These calculated values have been blurred a little, so none is exact.

Property: barrier height for holes going from ZrMo2O8 to PbZrO3; system: ZrMo2O8(001)/PbZrO3(100); approximate r2SCAN+rVV10 with HSE06 band edges value: about -3.54 eV.
The approximate r2SCAN+rVV10 with HSE06 band edges barrier height for holes going from MoSe2 to Li2O for MoSe2(0001)/Li2O(111) is -0.2 eV.
Note that the approximate r2SCAN+rVV10 with HSE06 band edges barrier height for holes going from Mg3NF3 to CsHgF3 for Mg3NF3(100)/CsHgF3(100) is about 1.09 eV.
Our approximate r2SCAN+rVV10 with HSE06 band edges estimate of the barrier height for holes going from InSbS3 to ZrS2 for Pnma InSbS3(001) on P-3m1 ZrS2(0001) is about 0.2 eV.
If you need the barrier height for holes going from TiS2 to ScAl3C3 for TiS2(0001)/ScAl3C3(0001), approximate r2SCAN+rVV10 with HSE06 band edges gives -0.2 eV.
Method: approximate r2SCAN+rVV10 with HSE06 band edges; property: barrier height for holes going from Cu2CdSiTe4 to Te; structure: I-42m Cu2CdSiTe4(001) on P3121 Te(10-10); value: about 0.05 eV.
As for Fddd Sc2Te3(001) on F-43m BAs(110), the barrier height for holes going from Sc2Te3 to BAs with approximate r2SCAN+rVV10 with HSE06 band edges comes out at about 0.55 eV.
Approximate r2SCAN+rVV10 with HSE06 band edges barrier height for holes going from LiCl to GeS for Fm-3m LiCl(100) on Pnma GeS(100): about -2.26 eV.
The approximate r2SCAN+rVV10 with HSE06 band edges number for the barrier height for holes going from CaZn2P2 to La2O3 of CaZn2P2(0001)/trigonal La2O3(0001) is 3.69 eV.
Approximate r2SCAN+rVV10 with HSE06 band edges puts the barrier height for holes going from Rb2TeCl6 to Ba2ZnBi2 for Fm-3m Rb2TeCl6(100) on Ibam Ba2ZnBi2(010) at -3.81 eV.
Our approximate r2SCAN+rVV10 with HSE06 band edges estimate of the barrier height for holes going from TlBr to La2O3 for Pm-3m TlBr(110) on P-3m1 La2O3(0001) is 0.8 eV.
According to approximate r2SCAN+rVV10 with HSE06 band edges, the barrier height for holes going from Cs2PbCl6 to Ga2O3 for Cs2PbCl6(100)/rhombohedral Ga2O3(01-12) equals -0.07 eV.
